Neural-network predictions for possibly hypothetical materials (not first-principles results)

## Sr8Sb4OF2 (space group I4/mmm, tetragonal)
ML-HSE06 hybrid DFT results
ε_inf: 6.60

## Cs21K3As8O32 (space group P6_3/mmc, hexagonal)
ML-r2SCAN0 results
ε_inf: 2.49

## CdSc2S4 (space group Cmcm, orthorhombic)
ML-r2SCANh results
ε_inf: 6.87

## La2Y3H5O5 (space group R-3c, rhombohedral)
ML-r2SCAN meta-GGA results
r2SCAN electronic dielectric constant: 4.79

## Ra2Si3Te2S9 (space group R3, rhombohedral)
ML-HSE06 hybrid DFT results
ε_inf: 5.31

## SrAs2O6 (space group P-31m, trigonal)
ML-r2SCAN meta-GGA results
r2SCAN electronic dielectric constant: 3.25

## BaAu2(SO4)4 (space group C2/m, monoclinic)
ML-HSE06 hybrid DFT results
ε_inf: 2.82

## MgGa2SiN4 (space group I-42m)
ML-r2SCAN meta-GGA results
r2SCAN electronic dielectric constant: 4.75

## C13H16O4S (space group P2_1, monoclinic)
ML-r2SCANh results
ε_inf: 2.61

## LiZn2InAg2S5 (space group P-1, triclinic)
ML-r2SCAN meta-GGA results
r2SCAN electronic dielectric constant: 5.76

## Hg3PbF8 (space group I4/mmm, tetragonal)
ML-r2SCAN meta-GGA results
r2SCAN electronic dielectric constant: 3.39

## CsNbN2 (space group Fd-3m, cubic)
ML-r2SCAN meta-GGA results
ε_inf: 6.63